Machine-learning estimates, not calculations

Compound  Method  Remark  Result
NdTe(100) [Fm-3m]/LuIr2(110) [Fd-3m] interface  ML-predicted r²SCAN+rVV10  -  work per unit area to separate the interface into two free surfaces 2.55 J/m²
Mo(110) [Im-3m]/Co2FeAl(111) [Fm-3m] interface  ML-predicted r²SCAN+rVV10  -  work per unit area to separate the interface into two free surfaces 5.04 J/m²
Pm-3m MgAg(100) on Pnma NiSi(011)  ML-predicted r²SCAN+rVV10  -  work per unit area to separate the interface into two free surfaces 2.44 J/m²
NiAl(110) on a Ga2O3(100) (β-gallia type) substrate  ML-predicted r²SCAN+rVV10  this method failed a lab check: a work of adhesion's change between two substrates  reversible work per unit area to separate the interface into two free surfaces 0.97 J/m²